Learned estimates of DFT results (not calculations).

* AgW3Mo3O18 (space group P2/m): ML-DFT (r2SCAN) magnetic moment 0.001 μB per atom